Estimates, from a fitted model

# ML-estimated static dielectric constant; ML-estimated Debye temperature [kelvins]; ML-estimated bandgap [electron-volts]; ML-estimated bulk modulus [GPa]; ML-estimated heat conductivity [W/(m K)]
hexagonal Be0.15O0.85 (P6_3/mmc) 4.78 337 2.5 13.7 3.11
Sr4Zr3Cr2Nb6O28 31.0 488 2.6 140 1.59
Ca0.9Ba0.1Co0.92Al0.16Si1.92O6 8.5 593 3.9 118 3.48
Sc2Zn3I3Cl9 6.1 165 3.8 14.6 1.07
MgSn2O5 9.8 507 4.0 159 9.7
Co3(BiO4)2 17.0 346 1.3 101 3.47
trigonal Ca3Nb2O9Zn (P-3m1) 40.1 474 3.9 146 1.89
SbBi2HO5 28.1 225 2.7 43.6 1.06
Gd2BCoO6 14.9 466 2.7 179 3.67
Gd1.6Bi0.4Zr2O7 39.4 474 4.3 162 1.37
NaAlNi2I8 6.6 121 2.0 13.7 0.72
Sr0.15Ca0.85MnO3 37.6 623 1.4 180 2.80
Li2ZnHfO4 15.2 469 5.0 120 3.26
Cu2WO5 11.2 328 2.3 79 2.36
Zr3SnS8 21.6 264 1.7 40.2 3.69
CoCl3 5.4 228 2.3 23.1 1.89
AlBr5O14 7.2 262 4.6 24.7 2.10
ScCa4Al0.4B2.6O10 10.9 572 6.1 106 2.45
Be0.48Mg0.52O 8.8 983 8.4 174 30.7
orthorhombic CeMnTaO6 (Pnma) 30.1 424 2.1 150 2.59
Li3Gd3Ga5BO15 12.8 457 5.0 131 2.58
Rb2Cd2Cr3O12 7.8 272 2.3 33.1 1.73
SrSn(SiO3)3 7.3 540 6.0 121 2.71
BiH3 10.0 147 2.3 13.4 4.12